Surrogate-model predictions for known or invented materials (not calculations):

Task: estimate the ML-r²SCAN result for BaCuGaP2 in P3m1.
Answer: plasma frequency ωp 0.83 eV

Q: What does ML-r2SCAN+rVV10 give for the NiBr2 bilayer (remark: this method failed a lab check)?
A: The work of separation is 0.220 J m-2.

Q: What does ML-r²SCAN give for a neutral molybdenum vacancy defect (Vac_{Mo}) in orthorhombic yttrium molybdate in Pba2 (Mo-rich)?
A: The ΔEf is 12.14 eV.

Task: estimate the ML-r2SCAN+rVV10 result for tetragonal Cd3In8RuSi16Sn4 in I-4m2.
Answer: predicted Eg 0.00 eV

Task: estimate the ML-r2SCAN+rVV10 result for amorphous Ge29Te47Se24 (remark: a learned potential made the glass).
Answer: energy of formation from the elements -0.03 eV atom⁻¹

Q: What does ML-r²SCAN give for tetragonal Se4Si2Te in P4/nnc (remark: without LO-TO splitting)?
A: The highest optical phonon frequency at Γ is 496 cm⁻¹.

Q: What does ML-r2SCAN+U and HSE06 give for trigonal F13Ni3Tl3Zn2 in P-31c?
A: The ion-clamped dielectric constant is 2.71.

Task: estimate the ML-r2SCAN+U+rVV10 and HSE06 result for monoclinic Cs2FeI4 in P2_1.
Answer: ion-clamped dielectric constant 3.24

Q: What does ML-r²SCAN give for a neutral Cu vacancy in KCu2VTe4 in Ama2 (Cu-rich)?
A: The ΔEf is 0.88 eV.

Q: What does ML-r2SCAN+U give for rhombohedral Mg2NiO12Pt4Zn in R3?
A: The predicted Eg is 2.08 eV.

Q: What does ML-r2SCAN+rVV10 give for monoclinic F8O2SrV2 in C2/m?
A: The hole effective mass is 9.4 m₀.

Q: What does ML-r2SCAN+rVV10 give for the (001) facet of tetragonal Ho7Sc2 in I4/mmm?
A: The work function Φ is 3.16 eV.

Task: estimate the ML-r2SCAN+rVV10 with HSE06 band edges result for single-layer PtS2 contacted by Pd (111) (remark: this method failed a lab check).
Answer: Ec − EF at the interface 1.26 eV

Q: What does ML-r2SCAN+rVV10 give for cubic YMg (111) deposited on hexagonal PtSn (10-11), fit 3 (remark: this method failed a lab check)?
A: The work of separation is 3.61 J m-2.

Task: estimate the ML-r2SCAN+U result for the Ca–Ni antisite pair in tetragonal Ca7NiO8 in P4/mmm (charge: 0).
Answer: energy required to interchange two atoms on nearby lattice sites 0.40 eV

Q: What does ML-r2SCAN on a learned potential's paths give for boron vacancy migration in tetragonal B2Rh2Se in I4/mmm (path: the easiest)?
A: The diffusion energy barrier is 1.78 eV.

Task: estimate the ML-r²SCAN result for trigonal Co10Fe9GaRh6 in P-3m1.
Answer: plasma frequency ωp 5.04 eV

Task: estimate the ML-r²SCAN result for the (001) facet of monoclinic Mg2S7V2 in C2/c (from the bulk band edges).
Answer: ionisation energy 6.48 eV

Q: What does ML-r²SCAN give for monoclinic Ag7Ga2S17Sb7 in P2_1?
A: The ion-clamped dielectric constant is 8.6.

Task: estimate the ML-r2SCAN+rVV10 result for the (110) facet of monoclinic Br5RhY4 in C2/m.
Answer: work function Φ 3.40 eV

Task: estimate the ML-r2SCAN+U result for RbLa4Sn2BiO12 in P-1 (at 300 K).
Answer: κL (isotopically pure) 2.36 W/(m·K)

Task: estimate the ML-r2SCAN with HSE06's shift result for amorphous Ge37Sb21Te42 (at.%) (remark: a learned potential made the glass; this method failed a lab check).
Answer: predicted Tauc bandgap Eg 0.36 eV

Q: What does ML-r2SCAN+rVV10 with HSE06 band edges give for the anti-K2NiF4-type Ca4Bi2O (001)/hexagonal WS2 (0001) heterojunction?
A: The valence band offset of Ca4Bi2O with respect to WS2 is 1.51 eV.

Task: estimate the ML-r²SCAN result for the Li impurity in Mo at T = 850 K.
Answer: ΔG_seg (bulk → GB) -0.56 eV

Task: estimate the ML-r²SCAN result for orthorhombic Al2F11Sr2Tl in Pmc2_1.
Answer: hole effective mass 7.4 m₀

Q: What does ML-r2SCAN with HSE06 band edges give for Mn on Ta's site in Ta2O5 in C2/c (in the growth that favours it most) (remark: further charges may be stable)?
A: The formation energy with the Fermi level at midgap is 0.99 eV.

Q: What does ML-r2SCAN with HSE06's shift give for amorphous Zr67Si33 oxide (remark: a learned potential made the glass; this method failed a lab check)?
A: The predicted Tauc bandgap Eg is 5.35 eV.

Q: What does ML-r2SCAN+rVV10 give for rhombohedral Ru2S3Te in R3?
A: The electron band mass is 0.42 m₀.

Q: What does ML-r2SCAN+rVV10 give for orthorhombic H4Na3Rh in Cmcm?
A: The compression modulus is 28.9 GPa.

Q: What does ML-r²SCAN give for monoclinic potassium magnesium trichloride in C2/m (temperature: 300)?
A: The κL (avg., isotopically pure, 300 K, r2SCAN-BTE) is 0.95 W/(m·K).

Q: What does ML-r²SCAN give for Sc2Zn5In in Amm2?
A: The plasma frequency ωp is 4.28 eV.

Task: estimate the ML-HSE result for interstitial O in Dy2PdGeO6 in P21/m (remark: further charges may be stable; 4f levels left out).
Answer: (+1/0) CTL above the VBM 0.35 eV